Estimates for ideal, clean interfaces

crystal, functional, work of separation (WoS) [J/m2]
Sr2PdO3(001) [Immm]/ThO2(110) [Fm-3m] stack, estimated r2SCAN+rVV10, 1.47
Mg(0001) [P6_3/mmc]/Cr2AlC(10-10) [P6_3/mmc] stack, estimated r2SCAN+rVV10, 1.81